* C$_6$H$_{12}$SrO$_{12}$S$_2$ (space group Cc): ML-r2SCAN+rVV10 shifted to the HSE06 gap α$_{direct}$ at λ = 589 nm 0.0 per μm